Task: estimate the ML-HSE06 + spin-orbit coupling result for AlAs0.3125Sb0.6875/Cd0.4375Mg0.5625Se on GaAs0.25Sb0.75(001) (remark: this method failed a lab check).
Answer: valence band step from Cd0.4375Mg0.5625Se to AlAs0.3125Sb0.6875 1.61 eV

Task: estimate the ML-HSE06 + spin-orbit coupling result for a Zn0.5Mg0.5S0.625Se0.375/AlP heterostructure, (001) orientation, at the in-plane lattice constant of GaAs (remark: this method failed a lab check).
Answer: valence band step from AlP to Zn0.5Mg0.5S0.625Se0.375 -0.88 eV

Task: estimate the ML-HSE06 + spin-orbit coupling result for an Al0.3125Ga0.6875As0.5P0.5/In0.0625Al0.3125Ga0.625As0.875P0.125 heterostructure, (110) orientation, at the in-plane lattice constant of GaAs0.25P0.75 (remark: this method failed a lab check).
Answer: valence band step from In0.0625Al0.3125Ga0.625As0.875P0.125 to Al0.3125Ga0.6875As0.5P0.5 -0.33 eV

Task: estimate the ML-HSE06 + spin-orbit coupling result for an InGaSb (12.5% In)/In0.375Al0.625As0.875Sb0.125 heterostructure, (001) orientation, at the in-plane lattice constant of InP (remark: this method failed a lab check).
Answer: valence band step from In0.375Al0.625As0.875Sb0.125 to In0.125Ga0.875Sb 1.07 eV

Q: What does ML-HSE06 + spin-orbit coupling give for an In0.6875Al0.3125As0.75P0.25/GaAsSb (81.25% Sb) heterostructure, (001) orientation, at the in-plane lattice constant of InP (remark: this method failed a lab check)?
A: The valence band step from GaAs0.1875Sb0.8125 to In0.6875Al0.3125As0.75P0.25 is -0.93 eV.

Q: What does ML-HSE06 + spin-orbit coupling give for a GaAsP (43.75% P)/InGaAs (43.75% In) heterostructure, (001) orientation, at the in-plane lattice constant of AlAs0.875Sb0.125 (remark: this method failed a lab check)?
A: The valence band step from In0.4375Ga0.5625As to GaAs0.5625P0.4375 is -0.15 eV.

Task: estimate the ML-HSE06 + spin-orbit coupling result for AlAs0.1875Sb0.8125/AlSb on In0.25Al0.75Sb(001) (remark: this method failed a lab check).
Answer: valence band step from AlSb to AlAs0.1875Sb0.8125 0.00 eV

Task: estimate the ML-HSE06 + spin-orbit coupling result for a SiGe (18.75% Ge)/Si heterostructure, (001) orientation, at the in-plane lattice constant of Si0.25Ge0.75 (remark: this method failed a lab check).
Answer: valence band step from Si to Si0.8125Ge0.1875 0.09 eV

Task: estimate the ML-HSE06 + spin-orbit coupling result for a CdMgTe (25% Cd)/HgCdTe (56.25% Hg) heterostructure, (001) orientation, at the in-plane lattice constant of CdSe0.25Te0.75 (remark: this method failed a lab check).
Answer: valence band step from Hg0.5625Cd0.4375Te to Cd0.25Mg0.75Te -0.81 eV

Task: estimate the ML-HSE06 + spin-orbit coupling result for a GaAs/GaAsP (50% P) heterostructure, (001) orientation, at the in-plane lattice constant of Al0.0625Ga0.9375P (remark: this method failed a lab check).
Answer: valence band step from GaAs0.5P0.5 to GaAs 0.33 eV

Q: What does ML-HSE06 + spin-orbit coupling give for an Al0.625Ga0.375As0.875Sb0.125/In0.3125Ga0.6875As0.3125P0.6875 heterostructure, (110) orientation, at the in-plane lattice constant of InP (remark: this method failed a lab check)?
A: The valence band step from In0.3125Ga0.6875As0.3125P0.6875 to Al0.625Ga0.375As0.875Sb0.125 is 0.04 eV.

Q: What does ML-HSE06 + spin-orbit coupling give for an In0.3125Al0.5Ga0.1875N/Mg0.125Cd0.125Zn0.75O heterostructure, (10−10) orientation, at the in-plane lattice constant of In0.1875Al0.8125N (remark: this method failed a lab check)?
A: The valence band step from Mg0.125Cd0.125Zn0.75O to In0.3125Al0.5Ga0.1875N is -0.01 eV.